{"formula": "La2Co2SiC(100)", "sg": "Immm, no. 71", "xc": "an ML model of the study of adsorption in HSE06+D4 (starting from r²SCAN's structures)", "ΔE_ads of N (HSE06-D4) [eV]": -1.7}
{"formula": "ZrSn2", "sg": "Cmmm", "case": "(100) surface", "xc": "an ML model of the study of adsorption in HSE06 (starting from r²SCAN's structures)", "adsorption energy E_ads of N at the HSE06 level [eV]": -0.7}
{"formula": "Y4Ta6W6Ga2C9(100)", "sg": "C2/m, no. 12", "xc": "ML-r2SCAN", "DFT-r2SCAN OOH adsorption energy [eV]": 1.6}
{"formula": "CdY2Se4(111)", "sg": "Fd-3m, no. 227", "xc": "ML-r2SCAN", "DFT-r2SCAN H2O adsorption energy [eV]": -1.2}
{"formula": "MgMn6Ge6", "sg": "P6/mmm", "case": "(0001) surface", "xc": "ML-RPBE", "RPBE adsorption energy of Cl [eV]": -1.2}
{"formula": "RbS2(011)", "sg": "Pnma, no. 62", "xc": "ML-r2SCAN", "ΔE_S* (r2SCAN) [eV]": 0.1}
{"formula": "LuVO4 (lutetium orthovanadate)", "sg": "Cmcm, no. 63", "case": "(011) slab", "xc": "ML-RPBE", "RPBE adsorption energy of H [eV]": 0.1}
{"formula": "Mg3AlSb3", "sg": "Cmce", "case": "(001) surface", "xc": "ML-RPBE", "RPBE adsorption energy of O [eV]": -0.1}
{"formula": "ScCu2", "sg": "I4/mmm", "case": "(110) surface", "xc": "ML-r2SCAN", "DFT-r2SCAN H2O adsorption energy [eV]": -1.0}
{"formula": "In3PS3(001)", "sg": "Pmn21, no. 31", "xc": "ML-RPBE", "RPBE adsorption energy of Cl [eV]": 0.0}
{"formula": "TaTi5O4", "sg": "C2/m", "case": "(11-2) surface", "xc": "ML-RPBE", "OH adsorption energy using the revised PBE functional of Hammer, Hansen and Nørskov [eV]": -1.8}
{"formula": "In5Ga2Sn2", "sg": "C2/m", "case": "(001) surface", "xc": "ML-RPBE", "RPBE adsorption energy of H [eV]": 0.5}
{"formula": "HfCd2Bi(111)", "sg": "P4/mmm, no. 123", "xc": "ML-RPBE", "HCOO adsorption energy using the revised PBE functional of Hammer, Hansen and Nørskov [eV]": -2.1}
{"formula": "UMgPt6", "sg": "P4/mmm", "case": "(100) surface", "xc": "ML-RPBE", "RPBE adsorption energy of H [eV]": -0.4}
{"formula": "Ru3Ga", "sg": "P63/mmc", "case": "(11-23) surface", "xc": "ML-RPBE", "CH3 adsorption energy using the revised PBE functional of Hammer, Hansen and Nørskov [eV]": 0.7}
{"formula": "HfBeBi(211)", "sg": "F-43m, no. 216", "xc": "an ML model of the study of adsorption in HSE06+D4 (starting from r²SCAN's structures)", "energy of adsorption of CO from the D4-corrected HSE06 hybrid functional [eV]": -2.1}
{"formula": "Sc2Ta3Hg2C4(0001)", "sg": "P-3m1, no. 164", "xc": "an ML model of the study of adsorption in HSE06+D4 (starting from r²SCAN's structures)", "ΔE_ads of O (HSE06-D4) [eV]": 1.8}
{"formula": "V6Pd7Al(0001)", "sg": "P-31m, no. 162", "xc": "ML-RPBE", "CO adsorption energy using the revised PBE functional of Hammer, Hansen and Nørskov [eV]": -0.8}
{"formula": "ZnRh2O4 (zinc rhodium oxide)", "sg": "Fd-3m, no. 227", "case": "(110) slab", "xc": "an ML model of the study of adsorption in HSE06+D4 (starting from r²SCAN's structures)", "ΔE_ads of H (HSE06-D4) [eV]": -1.2}
{"formula": "Sc5AsTe4(10-110)", "sg": "R-3m, no. 166", "xc": "ML-RPBE", "OH adsorption energy using the revised PBE functional of Hammer, Hansen and Nørskov [eV]": -1.6}
{"formula": "ZrB8", "sg": "I4/mmm", "case": "(100) surface", "xc": "ML-RPBE", "RPBE adsorption energy of H [eV]": -0.8}
{"formula": "C14H9CuN6S(110)", "sg": "Ama2, no. 40", "xc": "ML-r2SCAN", "DFT-r2SCAN NH3 adsorption energy [eV]": -0.9}
{"formula": "Ta7WGe16", "sg": "P3121", "case": "(10-10) surface", "xc": "ML-r2SCAN", "ΔE_H* (r2SCAN) [eV]": -0.4}
{"formula": "CoCd12As23(011)", "sg": "P1, no. 1", "xc": "ML-r2SCAN", "ΔE_H* (r2SCAN) [eV]": -0.1}
{"formula": "ScIr2Ga7(001)", "sg": "I4/mmm, no. 139", "xc": "an ML model of the study of adsorption in HSE06 (starting from r²SCAN's structures)", "adsorption energy E_ads of H at the HSE06 level [eV]": -0.2}
{"formula": "UYTa2H4(001)", "sg": "Cm, no. 8", "xc": "ML-RPBE", "RPBE adsorption energy of O [eV]": -2.2}
{"formula": "ErIr2Al4(110)", "sg": "I4/mmm, no. 139", "xc": "ML-r2SCAN", "ΔE_H* (r2SCAN) [eV]": -0.7}
{"formula": "Fe5Pt4Si(100)", "sg": "C2/m, no. 12", "xc": "ML-r2SCAN", "DFT-r2SCAN H2O adsorption energy [eV]": -0.5}
{"formula": "Sc3V2Ni6(001)", "sg": "I4/mmm, no. 139", "xc": "ML-r2SCAN", "DFT-r2SCAN CO adsorption energy [eV]": -2.5}
{"formula": "TaWS4(0001)", "sg": "P-6m2, no. 187", "xc": "ML-r2SCAN", "DFT-r2SCAN NH3 adsorption energy [eV]": -0.8}
{"formula": "Ti6Si5(130)", "sg": "Ibam, no. 72", "xc": "ML-RPBE", "RPBE adsorption energy of H [eV]": -0.8}
{"formula": "LaTiSn", "sg": "P4/nmm", "case": "(210) surface", "xc": "an ML model of the study of adsorption in HSE06+D4 (starting from r²SCAN's structures)", "ΔE_ads of H (HSE06-D4) [eV]": -1.2}